Estimates, from a fitted model

Table. ML-estimated band gap [electronvolts].
Ba$_{2}$Ga$_{2}$Se$_{5}$: 2.42
Sn$_{0.3}$Ca$_{0.7}$S: 2.35
P$_{2}$S$_{6}$SnTl$_{2}$: 2.30
SnSe$_{3}$: 1.12
CsSe2: 1.61
Mg$_{2}$AgBi$_{4}$SbS$_{11}$: 1.13
ZnSc$_{2}$O$_{1.9}$Te$_{2.1}$ (space group #227): 1.03
Cs$_{2}$Al$_{2}$SeO$_{3}$: 4.42
CdO0.64S0.36: 1.84
EuB(TaO$_{4}$)$_{2}$: 3.67
Sr$_{2}$TbTaSe$_{6}$: 1.14
IF3: 3.13
Ca$_{2}$CdSe$_{3}$: 2.71
KAg5(PS4)2: 2.56
Ca$_{4.96}$Ba$_{0.04}$C$_{2}$N$_{6}$: 3.61
CaNdCuSe$_{3}$: 1.95